Surrogate-model predictions for materials that may not exist (not calculations):

Formula & Space group & Method & Predicted band gap [eV] \\
\hline
CoLa$_{2}$O$_{14}$Se$_{2}$Te$_{2}$ & P-1, no. 2 & ML-HSE06 & 4.51 \\
RbMg2(BO3)Cl2 & R32 & ML-HSE06 & 6.36 \\
CuHf$_{2}$LaO$_{4}$ & Pmn2$_{1}$, no. 31 & ML-HSE06 & 0.00 \\
Ca$_{2}$InMoO$_{6}$ & C2/m, no. 12 & ML-HSE06 & 1.79 \\
ZrRh6Pt & P4/mmm & ML-HSE06 & 0.00 \\
Cd6GeTe8 & P-42m & ML-HSE06 & 0.84 \\
Al3InNi2Sn2O12 & Ibca & ML-G0W0 with spin-orbit coupling & 3.73 \\
Na3Tl3MnCl8 & P21/c & ML-HSE06 & 4.30 \\
Cl$_{2}$Cu$_{3}$O & C2/c, no. 15 & ML-HSE06 & 0.24 \\
Ra2CrNbO6 & Fm-3m & ML-HSE06 & 3.60 \\
Cs2YGaI6 & Fm-3m & ML-HSE06 & 3.11 \\
Cd2TiCl6 & R-3 & ML-HSE06 & 2.31 \\